Output of a DFT surrogate.

formula; space group; case; theory; result
CrAg4SO8(011) surface; Fddd, #70; from the bulk band edges; ML-r²SCAN+rVV10; VBM depth below vacuum 5.7 eV
NiRuCuGe; F-43m, #216; -; ML-DFT-r2SCAN; bulk modulus B 218 GPa
NiPdAl2; P-3m1; -; ML-DFT-r2SCAN; estimated VBM–CBM gap 0.0 eV
MnSi2Te4(0001) surface; R-3m, #166; -; ML-r²SCAN+rVV10; work function Φ 4.4 eV